# Output of a DFT surrogate

Task: estimate the ML-r2SCAN+U result for NbBO$_4$ (Cmmm).
Answer: minimum lattice thermal conductivity 2.52 W/(m K)

Task: estimate the ML-r²SCAN result for SrRhAu$_{11}$ (C2/m).
Answer: mean interband ε2 from 800 to 2500 nm 42.7

Q: What does ML-r2SCAN+rVV10 give for a zirconium triselenide (001) (P2$_1$/m)/ScAlN$_2$(010) (Pmc2$_1$) [wurtzite (10-10)] junction?
A: The interface dipole is 1.33 eV.

Q: What does ML-r2SCAN+rVV10 give for C12H12Cl2N2Zn (P-1)?
A: The distance to the next valence band is 0.044 eV.

Q: What does ML-r²SCAN give for SrZn4O5 (P3m1) (at 300 K)?
A: The four phonon percent of heat carrying phonons scattering is 12.2.

Task: estimate the ML-r2SCAN shifted to the HSE06 gap result for LaRuSbO6 (P312).
Answer: direct absorption at 589 nm 4.9 per μm

Q: What does ML-HSE06 + spin-orbit coupling give for In0.8125Ga0.1875P/In0.875Ga0.125As on Si(001)?
A: The predicted second layer's gap is 0.321 eV.

Q: What does ML-HSE06 give for CaCoO$_3$ (P2$_1$/m)?
A: The net moment is 0.001 μB per atom.

Q: What does ML-r2SCAN+rVV10 give for MnAl2Se2S2 (C2) (at 300 K)?
A: The isochoric heat capacity is 1.57 MJ/(m³ K).

Task: estimate the ML-r²SCAN result for LaAu2(SO4)4 (C2/m).
Answer: elastic constant (C44) 24.1 GPa

Task: estimate the ML-r²SCAN result for Zr$_7$ScTi$_4$Ir$_{12}$ (P4mm).
Answer: mean interband ε2 from 800 to 2500 nm 31.6

Task: estimate the ML-r2SCAN with HSE06 band edges result for Al on Zn's site in Mg3ZnO4 (P-43m) (in the growth that favours it most) (remark: further charges may be stable).
Answer: formation energy with Fermi level at valence band top (charge +1) -3.06 eV